Please note that all values here are machine-learned estimates of the indicated method's results, not actual calculations or measurements. Some random noise has been added.

With exchange and correlation described by surrogate HSE06, the stepwise interstitial binding energy for an extra Ti atom between lattice sites added to the MgV cluster in silicon (remark: all defects neutral) is about 2.4 eV.
The short answer is that the surrogate r2SCAN dopant segregation energy for one Mo atom in an interstitial position at the buried interface of Sb (arsenic type)-covered Si(001) (remark: an idealized interface) is about -0.7 eV.
With the surrogate HSE06 functional, the pairing energy (isolated neutral defects minus neutral pair, positive if bound) for a complex of Ca occupying one Ga site and an extra Nb atom between lattice sites at nearest-neighbour separation in InGaAs2 (P-4m2) works out to about 1.2 eV.
Method: surrogate r2SCAN; property: segregation energy (best interface site versus semiconductor bulk, negative values favour pile-up); structure: a single P atom replacing Si in the interfacial region of NbNi3/Si(111) (remark: an idealized interface); value: -0.5 eV.
[surrogate HSE06] The defect-defect binding energy for a pair of adjacent defects in Ge (Fd-3m) comprising a vacant lattice site and the Cr_Ge substitutional defect (remark: all defects neutral) is 1.08 eV.
If you need the pair stabilization energy (energy saved by combining two neutral defects into a neutral complex) for the Ag interstitial with Si occupying one Al site as its nearest neighbour in α-Al2O3, surrogate HSE06 gives about 0.4 eV.
The work of adhesion (energy per area to part the interface into relaxed surfaces, leaving the impurity where the energy is lower) that surrogate r2SCAN+rVV10 assigns to Sr(001) on Ti-ended TiB2(0001) (aluminium diboride structure) with 9.0 atoms of Cr per square nanometre trapped beneath the film (remark: this method has passed no lab check, and failed one on pairs that react) is about 1.5 J/m².
